Estimates from a network trained on simulations for possibly hypothetical materials (not simulated directly)

1. Na4PuO5 (space group I4, #79): ML-r2SCAN shifted to the HSE06 gap n(589 nm) 1.89
2. La3Bi5O12 (space group C2/m, #12): ML-r2SCAN shifted to the HSE06 gap n(589 nm) 2.27
3. C16H15ClMg2O2S (space group P-1): ML-r2SCAN+rVV10 shifted to the HSE06 gap n(589 nm) 1.80
4. CsScCoCl6 (space group C2, #5): ML-r2SCAN+U+rVV10 shifted to the HSE06 gap n(589 nm) 1.73
5. Sr4Gd4Ge9WO31 (space group C2/c, #15): ML-r2SCAN shifted to the HSE06 gap n(589 nm) 1.85
6. Sr3Co2O7 (space group Cc): ML-r2SCAN+U shifted to the HSE06 gap n(589 nm) 3.31
7. C16H6AuAgF10N2 (space group P1, #1): ML-r2SCAN+rVV10 shifted to the HSE06 gap n(589 nm) 1.82
8. C7H8ClNOGa (space group P2_12_12_1, #19): ML-r2SCAN+rVV10 shifted to the HSE06 gap n(589 nm) 1.79